compound & functional & valence offset (film less substrate) [eV] \\
\hline
F-43m ZnS(100) on Ima2 Ba2In2O5(100) & ML-r2SCAN+rVV10 with HSE06 band edges & -0.50 \\